# Machine-learning estimates for possibly hypothetical materials (not calculations)

Q: What does ML-r2SCAN give for a neutral beryllium vacancy in Zr₃Be₃C₅ (space group P6₃/mmc)?
A: The ΔM_tot per vacancy is 0.01 μ_B.

Task: estimate the ML-r²SCAN+U result for NiCu₂WO₆ (space group P1) (temp. 300 K).
Answer: thermal-conductivity-weighted median phonon lifetime 11 ps

Task: estimate the ML-r2SCAN result for SrSn₂Ge (space group P4/mmm).
Answer: ε″ (interband, 0.75 eV) 104

Task: estimate the ML-r2SCAN result for Er₃Al₃Ga₈ (space group Immm).
Answer: reflectance (λ = 650 nm) 65 %